Machine-learning estimates, not calculations

{"compound": "LaOCl(001) (P4/nmm) on a NaYS2(0001) (R-3m) substrate", "method": "surrogate r2SCAN+rVV10", "separation work [J m⁻²]": 0.24}
{"compound": "Ti5Al2C3(0001) (R-3m) on a Cu3Al(001) (Pmmn) substrate", "method": "surrogate r2SCAN+rVV10", "separation work [J m⁻²]": 3.99}
{"compound": "CdCl2(0001) (R-3m) on a SrZnF4(112) (I41/a) substrate", "method": "surrogate r2SCAN+rVV10", "separation work [J m⁻²]": 0.36}
{"compound": "Ti5Te4(100) (I4/m) on a CaSb2O6(10-11) (P-31m) substrate", "method": "surrogate r2SCAN+rVV10", "remark": "this method failed a lab check: work of separation", "separation work [J m⁻²]": 1.31}
{"compound": "P6/mmm LaZn5(10-10) on P4/nmm AgLaOS(001)", "method": "surrogate r2SCAN+rVV10", "remark": "this method failed a lab check: work of separation", "separation work [J m⁻²]": 2.18}
{"compound": "Ta(110) (Im-3m) on a TaIr3(111) (Pm-3m) substrate", "method": "surrogate r2SCAN+rVV10", "separation work [J m⁻²]": 5.67}
{"compound": "Fd-3m PrMg2(100) on Im-3m V(100)", "method": "surrogate r2SCAN+rVV10", "separation work [J m⁻²]": 2.76}
{"compound": "Pm-3m FeCo(110) on P63/mmc MgMoN2(10-12)", "method": "surrogate r2SCAN+rVV10", "remark": "this method failed a lab check: work of separation", "separation work [J m⁻²]": 3.17}